Output of a DFT surrogate for materials that may not exist (not calculations).

tetragonal CoPd2Zn3 (space group P4/mmm, tetragonal); ML-r²SCAN; ρλ 14.1 ×10⁻¹⁶ Ω m²
triclinic FrAm(MoO4)2 (space group P-1, triclinic); ML-r²SCAN shifted to the HSE06 gap; n at 589 nm 1.93
monoclinic Y3Zn3Pt2 (space group C2/m, monoclinic); ML-r²SCAN; interband ε_2 at 1 eV 39.1
monoclinic KMoO3F (space group P2_1/m, monoclinic); ML-r²SCAN shifted to the HSE06 gap; α_direct at λ = 589 nm 0.0 per μm
rhombohedral Li2SnCCl6 (space group R3, rhombohedral); ML-r²SCAN+rVV10; effective mass of holes in the a–b plane 3.2 m_e
monoclinic Mg3Ag6Cd2 (space group C2/m, monoclinic); ML-r²SCAN; reflectance at a wavelength of 450 nm 71.9 %
monoclinic BiPt3Te5 (space group P2/m, monoclinic); ML-r²SCAN; total density of states (TDOS) at E_F 0.352 per eV per atom
quadruple perovskite LaMn7O12 (space group C2/m, monoclinic); ML-r²SCAN+U; total density of states (TDOS) at E_F 0.127 per eV per atom